Ag₂V₂Nb₃TeSe₉ (001) surface (C2/m) / ML-BEEF-vdW, on RPBE's structures / OOH adsorption energy (BEEF-vdW): 3.7 eV
Rb₄Cs₆Ge₅Se₁₀S₅ (Pmma) / ML-r2SCAN+rVV10 / formation energy: -1.1 eV per atom
ScW(PO4)3 (R-3) / ML-r2SCAN meta-GGA / estimated energy band gap: 2.9 eV
rhodium, S at infinite dilution / ML-r2SCAN meta-GGA / solution energy relative to the elemental solute: 1.1 eV
NbLaNaKO₅ (P4/nmm), Ti_Nb defect / ML-DD-RSH-CAM (remark: further charges may be stable) / trap level Et − Ev (+/0): 2.3 eV
MnSi on ZnTe(001) / ML-r2SCAN meta-GGA / specific interface energy γi: 2.2 J/m2
amorphous SiO₂/HfO₂ stack with an oxide layer whose cations are 75% tantalum and 25% uranium / ML-r2SCAN meta-GGA (remark: a learned potential made the glass; this method failed a lab check; the HfO2 is largely crystalline) / shift in threshold voltage: -0.27 V
platinum, Zr at infinite dilution / ML-r2SCAN meta-GGA / solution energy relative to the elemental solute: -4.4 eV
amorphous Zr₅₃Mo₃₅N₇W₅ / ML-r2SCAN meta-GGA (remark: a learned potential made the glass) / mass density ρm: 8.1 g/cm^3
amorphous B₀.₅₈Sc₀.₂₅Si₀.₁₇O₀.₆₃₄N₀.₆₃₄ / ML-r2SCAN meta-GGA (remark: a learned potential made the glass) / static dielectric constant ε0: 9
Li(110) on W₂C(111) (ζ-Fe2N structure) / ML-r2SCAN+rVV10 (remark: this method failed a lab check) / interfacial work of separation: 2.5 J/m2
Rh2Sn on AlGaN2(000-1) / ML-r2SCAN meta-GGA / specific interface energy γi: 2.1 J/m2